A fitted model's guesses for possibly hypothetical materials (not calculations)

crystal & space group & theory & result \\
\hline
tetragonal CoMn$_{2}$Rh$_{9}$ intermetallic & P4/mmm & ML-DFT-r2SCAN & single-crystal elastic constant C33 334 GPa \\
PbF$_{2}$(111) (Fm-3m)/GeS(001) (Pnma) heterostructure, fit 2 & - & ML-r2SCAN+rVV10 with HSE06 band edges & ΔE$_{c}$ (film relative to the substrate) 1.4 eV \\